Crystal	Symmetry	System	Method	Remark	Defect formation energy at mid-gap under the most favorable growth conditions [eV]
Cd$_4$OS$_3$	Pmn2$_1$, #31	point defect $\mathrm{Ge_{S}}$	an ML model of the study of a defect (r2SCAN, against HSE06's band edges)	further charges may be stable	1.96
Al$_2$GeMgN$_4$	I$\bar{4}$2m, #121	point defect $\mathrm{Cu_{i}}$	an ML model of the study of a defect (r2SCAN, against HSE06's band edges)	further charges may be stable	4.15